Estimated by a model fitted to DFT

crystal & symmetry & case & functional & remark & result \\
\hline
diamond-cubic Ge & Fd-3m, #227 & defect pair of a vanadium substitutional and an interstitial Cl atom & ML-predicted HSE06 hybrid DFT & - & binding energy of the complex for vanadium(Ge)′ + Clᵢ• ⇌ (vanadium(Ge)-Clᵢ)× (> 0 is attractive) 1.29 eV \\
cubic BN & - & defect pair of Zr at the B position and a vacancy on the N sublattice & ML-predicted HSE06 hybrid DFT & - & binding energy of the complex for Zr(B)• + V(N)• ⇌ (Zr(B)-V(N))•• (> 0 is attractive) 1.42 eV \\
bixbyite Y₂O₃ & - & defect pair of As at the O position and Sr at the Y position & ML-HSE06 hybrid DFT & shallow levels aren't counted & E(+4/+2) - E_VBM 1.39 eV \\
GeO2 & P42/mnm & Mn migration by the interstitial mechanism, rutile, charge +1 & estimated r2SCAN meta-GGA & - & migration barrier 0.76 eV \\
monoclinic ZrO₂ & - & defect pair of an interstitial Be atom and an interstitial Mn atom & ML-estimated HSE06 hybrid DFT & shallow levels aren't counted & E_CBM - E(+6/+5) 4.22 eV \\
ZnSe & F-43m & Ta migration by the interstitial mechanism, zinc-blende, charge +2 & ML-predicted r2SCAN meta-GGA & - & migration barrier 1.27 eV \\
ZnO & P6₃mc, #186 & diffusion of O-site Br via O vacancies, wurtzite, charge state +3 & estimated r2SCAN meta-GGA & - & migration barrier 1.61 eV \\
low quartz (SiO₂) & - & defect pair of an interstitial F atom and interstitial O & ML-estimated HSE06 hybrid DFT & - & binding energy of the complex for Fᵢ′ + Oᵢ× ⇌ (Fᵢ-Oᵢ)′ (> 0 is attractive) 0.91 eV \\
Sc₂O₃ & Ia-3, #206 & Pt hopping between interstitial positions, bixbyite, charge state 0 & ML-r2SCAN meta-GGA & - & migration barrier 1.48 eV \\
SiC & F-43m, #216 & diffusion of Si-site La via Si vacancies, 3C, charge state +3 & ML-predicted HSE06 hybrid DFT & - & migration barrier 5.83 eV \\
rocksalt MgO & - & defect pair of Ge at the Mg position and an interstitial H atom & ML-estimated HSE06 hybrid DFT & - & binding energy of the complex for neutral defects (> 0 is attractive) 1.65 eV \\
WSe2 & P63/mmc & Cr migration by the interstitial mechanism, bulk 2H, charge +1 & estimated r2SCAN meta-GGA & - & migration barrier 0.87 eV \\
zinc-blende AlAs & F-43m & vacancy of Al next to interstitial Na & ML-estimated HSE06 hybrid DFT & - & binding energy of the complex for V(Al)× + Naᵢ• ⇌ (V(Al)-Naᵢ)• (> 0 is attractive) 0.38 eV \\
SnO & P4/nmm, #129 & La hopping between interstitial positions, tetragonal, charge state +3 & estimated HSE06 hybrid DFT & - & migration barrier 1.08 eV \\
HfZrO₄ & Pc, #7 & defect pair of In at the Hf position and an interstitial Cr atom, ordered alloy structure & ML-estimated HSE06 hybrid DFT & shallow levels aren't counted & E_CBM - E(0/−1) 1.6 eV \\
CaF2 & Fm-3m & W on Ca's site next to interstitial vanadium (V, which isn't a vacancy) & estimated HSE06 hybrid DFT & shallow levels aren't counted & E(−1/−2) - E_VBM 8.65 eV \\
AlN & P6₃mc, #186 & Ta hopping between interstitial positions, wurtzite, charge state +3 & ML-predicted r2SCAN meta-GGA & - & migration barrier 1.78 eV \\
zinc-blende SiGe & F-43m & Ag on Si's site next to Sb on Si's site, an ordered alloy & surrogate HSE06 hybrid DFT & - & binding energy of the complex for Ag(Si)× + Sb(Si)• ⇌ (Ag(Si)-Sb(Si))• (> 0 is attractive) 0.03 eV \\
Ga₂O₃ & C2/m, #12 & Ar hopping between interstitial positions, β-phase, charge state +2 & ML-predicted HSE06 hybrid DFT & - & migration barrier 1.01 eV \\
wurtzite GaN & P6₃mc, #186 & defect pair of an interstitial F atom and an interstitial Li atom & ML-predicted HSE06 hybrid DFT & - & binding energy of the complex for EF at midgap (> 0 is attractive) 0.91 eV \\
diamond cubic Si & Fd-3m, #227 & Ag–vacancy pair & surrogate HSE06 hybrid DFT & shallow levels aren't counted & E(0/−1) - E_VBM 0.41 eV \\
CuAu-I ordered InGaAs2 & P-4m2 & Y on Ga's site next to interstitial Li, an ordered alloy & surrogate HSE06 hybrid DFT & - & binding energy of the complex for EF at midgap (> 0 is attractive) 0.11 eV \\
β-Si₃N₄ & P6₃/m, #176 & defect pair of B at the Si position and Li at the Si position & estimated HSE06 hybrid DFT & - & binding energy of the complex for neutral defects (> 0 is attractive) 1.09 eV \\
HfO2 & Pca21 & La on Hf's site next to interstitial O & surrogate HSE06 hybrid DFT & - & binding energy of the complex for neutral defects (> 0 is attractive) 0.83 eV \\
hafnon (HfSiO₄) & - & defect pair of As at the O position and Zr at the Si position & ML-estimated HSE06 hybrid DFT & shallow levels aren't counted & E(0/−1) - E_VBM 3.25 eV \\
anatase TiO₂ & I4₁/amd, #141 & defect pair of an interstitial H atom and an interstitial N atom & surrogate HSE06 hybrid DFT & shallow levels aren't counted & E(+6/+4) - E_VBM 1.46 eV \\
hexagonal La₂O₃ & P-3m1, #164 & defect pair of C at the O position and I at the O position & ML-HSE06 hybrid DFT & - & binding energy of the complex for C(O)′′ + I(O)′ ⇌ (C(O)-I(O))′′′ (> 0 is attractive) 0.34 eV \\
θ-Al₂O₃ & C2/m, #12 & defect pair of Hf at the Al position and Nb at the Al position & ML-HSE06 hybrid DFT & - & binding energy of the complex for Hf(Al)• + Nb(Al)× ⇌ (Hf(Al)-Nb(Al))• (> 0 is attractive) 0.44 eV \\
C & Fd-3m, #227 & Ag hopping between interstitial positions, diamond-cubic, charge state 0 & estimated r2SCAN meta-GGA & - & migration barrier 1.76 eV \\
2H-WS2 & P63/mmc & As on S's site next to Be on W's site & surrogate HSE06 hybrid DFT & - & binding energy of the complex for As(S)′ + Be(W)′′ ⇌ (As(S)-Be(W))′′′ (> 0 is attractive) -0.63 eV \\
Ir & Fm-3m & O migration by the vacancy mechanism, fcc, on Ir's site, paired with a vacancy of Ir & ML-predicted r2SCAN meta-GGA & - & migration barrier 1.65 eV \\
zincblende InP & F-43m, #216 & defect pair of Cd at the In position and an interstitial Na atom & estimated HSE06 hybrid DFT & - & binding energy of the complex for Cd(In)′ + Naᵢ• ⇌ (Cd(In)-Naᵢ)× (> 0 is attractive) 0.43 eV \\